Estimates from a network trained on simulations:

Cl7Cs3Hf [Cmcm, orthorhombic] | ML-r2SCAN | electron effective mass: 4 m_e
Ag3CF7O3W [R3, rhombohedral] | ML-r2SCAN | electron effective mass: 4 m_e
HgAl2SiS6 [P1] | ML-r2SCAN | electron effective mass: 0.5 m_e
NdY3S6 [P21/m] | ML-r2SCAN | electron effective mass: 0.7 m_e
CsGdLa3Rb3S8 [P1, triclinic] | ML-r²SCAN+rVV10 | electron effective mass: 1.0 m_e
OsPdSb2Zr2 [I-42d, tetragonal] | ML-r2SCAN | electron effective mass: 0.9 m_e
Na7Mg4Ge8HO24 [Pmc21] | ML-r2SCAN | electron effective mass: 0.4 m_e
Cl2S3Zn4 [I-4m2, tetragonal] | ML-r²SCAN+rVV10 | electron effective mass: 0.3 m_e
AlCrWO6 [P42nm] | ML-r²SCAN+U | electron effective mass: 1.9 m_e
Ac4Be3O9 [P2_1, monoclinic] | ML-r2SCAN | electron effective mass: 0.5 m_e
Ag2GeS4Si [Pmn2_1, orthorhombic] | ML-r²SCAN+rVV10 | electron effective mass: 0.6 m_e
CsF3V [Pc, monoclinic] | ML-r²SCAN+U | electron effective mass: 0.6 m_e
Ag6K3Na3Nb4Se16 [C2/c, monoclinic] | ML-r²SCAN+rVV10 | electron effective mass: 3 m_e
AuF6NiPd [C2, monoclinic] | ML-r²SCAN+U | electron effective mass: 4 m_e
Rb2Hg3Cl8 [C2/m] | ML-r²SCAN+rVV10 | electron effective mass: 0.6 m_e
Ho(SeO3)F [P21/c] | ML-r2SCAN | electron effective mass: 1.8 m_e
Fr2Se3Th [C2/m, monoclinic] | ML-r²SCAN+rVV10 | electron effective mass: 0.9 m_e
Cd2HgS2Se [Cmc2_1, orthorhombic] | ML-r²SCAN+rVV10 | electron effective mass: 0.10 m_e
BaEr2NiO5 [Immm] | ML-r²SCAN+U | electron effective mass: 0.8 m_e
TlGa3(BO3)4 [R32] | ML-r²SCAN+rVV10 | electron effective mass: 0.6 m_e
Ba7Br7CuFeO16Pu7 [P-1, triclinic] | ML-r2SCAN | electron effective mass: 16 m_e
EuF4S2Y2 [I4/mmm, tetragonal] | ML-r2SCAN | electron effective mass: 0.6 m_e
N4Si2Ti [R-3m, rhombohedral] | ML-r2SCAN | electron effective mass: 1.1 m_e
NSc3Te3 [P2_1/c, monoclinic] | ML-r2SCAN | electron effective mass: 1.5 m_e